Machine-learning estimates, not calculations

ML-predicted r²SCAN+rVV10 gives Cmcm CrB(111) on Pnma BaBr2(101) (remark: this method failed a lab check: work of separation) a work of separation per unit area of 0.5 J/m2.
ML-predicted r²SCAN+rVV10 predicts that actinium(100) [Fm-3m] on a BST50(110) [I4mm] [perovskite (100)] substrate (remark: this method failed a lab check: work of separation) has a work of separation per unit area of 2.85 J/m2.
ML-predicted r²SCAN+rVV10 predicts that Pd13Te3(100) [Fd-3m] on a ruthenium dioxide (110) [P4_2/mnm] substrate has a work of separation per unit area of 2.05 J/m2.
ML-predicted r²SCAN+rVV10 predicts that lead(111) [Fm-3m] on a RbYS2(10-14) [R-3m] substrate (remark: this method failed a lab check: work of separation) has a work of separation per unit area of 0.4 J/m2.
ML-predicted r²SCAN+rVV10 gives BaNbO3(110) [Pm-3m] on a tungsten diselenide (0001) [P6_3/mmc] substrate (remark: this method failed a lab check: work of separation) a work of separation per unit area of 0.46 J/m2.
ML-predicted r²SCAN+rVV10 predicts that P63/mmc InSe(0001) on P3121 BiPO4(0001) has a work of separation per unit area of 0.27 J/m2.
ML-predicted r²SCAN+rVV10 gives tantalum phosphide (103) [I4_1md] on a zirconium diboride (10-11) [P6/mmm] substrate a work of separation per unit area of 2.81 J/m2.
ML-predicted r²SCAN+rVV10 gives thulium(0001) [P6_3/mmc] on a Ru7B3(0001) [P6_3mc] substrate a work of separation per unit area of 4.75 J/m2.
ML-predicted r²SCAN+rVV10 predicts that tantalum(110) [Im-3m] on a strontium fluoride (110) [Fm-3m] substrate (remark: this method failed a lab check: work of separation) has a work of separation per unit area of 0.74 J/m2.
ML-predicted r²SCAN+rVV10 predicts that molybdenum(100) [Im-3m] on a lithium fluoride (100) [Fm-3m] substrate (remark: this method failed a lab check: work of separation) has a work of separation per unit area of 0.65 J/m2.
ML-predicted r²SCAN+rVV10 predicts that I-4 Ni3P(101) on Pnma ThSe2(001) (remark: this method failed a lab check: work of separation) has a work of separation per unit area of 1.58 J/m2.
ML-predicted r²SCAN+rVV10 predicts that Fd-3m HfMo2(111) on P63/mmc BN(0001) (remark: this method failed a lab check: work of separation) has a work of separation per unit area of 0.9 J/m2.
ML-predicted r²SCAN+rVV10 gives R-3m Sr2NBr(10-14) on Cmc21 Sr2Nb2O7(010) a work of separation per unit area of 0.96 J/m2.
ML-predicted r²SCAN+rVV10 predicts that magnesium fluoride (110) [P4_2/mnm] on a lanthanum vanadate (001) [P2_1/c] substrate has a work of separation per unit area of 0.56 J/m2.
ML-predicted r²SCAN+rVV10 gives Fd-3m YNi2(110) on R3m GeTe(11-20) (remark: this method failed a lab check: work of separation) a work of separation per unit area of 2.49 J/m2.
ML-predicted r²SCAN+rVV10 predicts that dinickel silicide (001) [Pnma] on a PrMg(111) [Pm-3m] substrate has a work of separation per unit area of 3.35 J/m2.
ML-predicted r²SCAN+rVV10 gives yttrium dodecaboride (110) [Fm-3m] on a lead telluride (110) [Fm-3m] substrate (remark: this method failed a lab check: work of separation) a work of separation per unit area of 1.2 J/m2.
ML-predicted r²SCAN+rVV10 gives I41/amd Sn(110) on Pmmn Ag3Sn(100) a work of separation per unit area of 1.32 J/m2.
ML-predicted r²SCAN+rVV10 predicts that zirconium dodecaboride (111) [Fm-3m] on a niobium diselenide (0001) [P6_3/mmc] substrate has a work of separation per unit area of 1.35 J/m2.
ML-predicted r²SCAN+rVV10 predicts that Fm-3m Rb2PbCl6(111) on Fm-3m GeTe(111) has a work of separation per unit area of 0.92 J/m2.
ML-predicted r²SCAN+rVV10 predicts that Sc3InN(110) [Pm-3m] on an iridium(100) [Fm-3m] substrate has a work of separation per unit area of 4.39 J/m2.
ML-predicted r²SCAN+rVV10 predicts that scandium disilicate (010) [C2/m] on a germanium selenide (100) [Pnma] substrate has a work of separation per unit area of 0.55 J/m2.
ML-predicted r²SCAN+rVV10 gives Mo3Te4(10-11) [R-3] on an indium(001) [I4/mmm] substrate a work of separation per unit area of 0.85 J/m2.
ML-predicted r²SCAN+rVV10 gives neodymium(0001) [P6_3/mmc] on a cobalt distannide (100) [I4/mcm] substrate a work of separation per unit area of 2.47 J/m2.
ML-predicted r²SCAN+rVV10 predicts that dititanium carbide (100) [Fd-3m] on a ScPtSb(100) [F-43m] substrate (remark: this method failed a lab check: work of separation) has a work of separation per unit area of 2.55 J/m2.
ML-predicted r²SCAN+rVV10 gives Pnma IrSi(011) on P21212 Pd7Se4(010) a work of separation per unit area of 2.64 J/m2.
ML-predicted r²SCAN+rVV10 gives Nb3B2(100) [P4/mbm] on a NbRu(111) [P4/mmm] substrate a work of separation per unit area of 5.34 J/m2.
ML-predicted r²SCAN+rVV10 gives niobium phosphide (001) [I4_1md] on a sodium bromide (100) [Fm-3m] substrate (remark: this method failed a lab check: work of separation) a work of separation per unit area of 0.66 J/m2.
ML-predicted r²SCAN+rVV10 predicts that cesium bromide (110) [Pm-3m] on a potassium lanthanum sulfide (10-14) [R-3m] substrate has a work of separation per unit area of 0.38 J/m2.
ML-predicted r²SCAN+rVV10 gives BaMoO3(100) [Pm-3m] on a gallium antimonide (100) [F-43m] substrate (remark: this method failed a lab check: work of separation) a work of separation per unit area of 0.95 J/m2.
ML-predicted r²SCAN+rVV10 predicts that BaAu2P4(011) [Fddd] on a PbTi3O7(001) [P2_1/m] substrate has a work of separation per unit area of 0.97 J/m2.
ML-predicted r²SCAN+rVV10 predicts that hafnium diboride (10-11) [P6/mmm] on a thulium(10-10) [P6_3/mmc] substrate has a work of separation per unit area of 3.32 J/m2.